Estimates from a network trained on simulations (not first-principles results)

When a-Al0.43Si0.36Y0.21O1.37N0.21 is calculated with ML-r²SCAN+rVV10 (remark: a learned potential made the glass), the elastic modulus is 119 GPa.
When a-H9N53Si38 (3.394 g/cc) is calculated with ML-r²SCAN+rVV10 (remark: a learned potential made the glass), the elastic modulus is 340 GPa.